Machine-learning estimates, not calculations

tetragonal Ti2N(210) on a rhombohedral PdCoO2(01-12) substrate was studied in ML-predicted r²SCAN+rVV10, where its work of separation (WoS) equals 3.89 J m⁻².
Within ML-predicted r²SCAN+rVV10, R-3m CuGaO2(11-20) on Fm-3m Rb2PbCl6(110) is found to have a work of separation (WoS) of 0.66 J m⁻².
Cr(110)/YAlO3(100) was studied in ML-predicted r²SCAN+rVV10 (remark: this method failed a lab check: a work of adhesion's change between two substrates), where its interfacial cleavage energy equals 2.11 J m⁻².
Within ML-predicted r²SCAN+rVV10, hcp Os(0001) on a bcc Mo(111) substrate is found to have a work of separation (WoS) of 5.04 J m⁻².